Task: estimate the ML model of the study of a defect (r²SCAN+rVV10, against HSE06's band edges) result for a Ca_In center in InSe [P63/mmc, No. 194] (remark: further charges may be stable).
Answer: defect formation energy at mid-gap under the most favorable growth conditions 1.47 eV